Surrogate-model predictions

zinc-blende GaP, complex of a single Cl interstitial and Se at a site normally held by P at nearest-neighbour separation by estimated HSE06 → binding energy of the neutral pair 1.67 eV
tetragonal SrTiO3 (space group I4/mcm), Sc in place of one Sr atom paired with a Cl_i interstitial by ML-predicted HSE06 (remark: shallow levels aren't counted) → +2/+1 ionization level above the VBM 1.63 eV